# Machine-learning estimates for possibly hypothetical materials (not simulated directly)

crystal; symmetry; method; result
triclinic Rb4BaGe2I2Br9; P-1, no. 2; ML-r²SCAN+rVV10; hole effective mass along the c axis 1.82 m_e
tetragonal La2Ru3NbGe4; P-4m2, no. 115; ML-r2SCAN; SOC-corrected cohesive energy 5.40 eV/atom
monoclinic ScCoSi2; Cc, no. 9; ML-r2SCAN; figure of merit ρλ along the optimal transport axis 21.2 ×10⁻¹⁶ Ω m²
SrCa3Ga4CoN6; P1; ML-r2SCAN; magnetization M 0.001 μB/atom